Predictions of a model fitted to DFT for possibly hypothetical materials (not calculations):

| Compound | Functional | Interface energy [J m⁻²] |
|---|---|---|
| TaMoN in contact with Cd2SeTe (001) | ML-r2SCAN | 0.12 |
| HfMo2 in contact with N-terminated diamond (001) | ML-r2SCAN | 2.07 |
| Mo8P5 in contact with AlSb (110) | ML-r2SCAN | 1.12 |
| Yb on AlN(10-10) | ML-r2SCAN | 1.29 |
| PtBi2 in contact with ZnO (000-1) | ML-r2SCAN | 1.21 |
| TiIr in contact with 6H-SiC (0001) | ML-r2SCAN | 1.41 |
| FeGe in contact with InAlP2 (001) | ML-r2SCAN | 1.41 |
| V in contact with Ge (001) | ML-r2SCAN | 0.36 |
| IrSi in contact with InGaP2 (001) | ML-r2SCAN | 1.26 |
| CuGa2 in contact with Si (111) | ML-r2SCAN | 0.67 |
| W5Si3 in contact with Si (110), with segregated Hf | ML-r2SCAN | 0.91 |
| Nb3Pb in contact with SiGe (110) | ML-r2SCAN | 0.31 |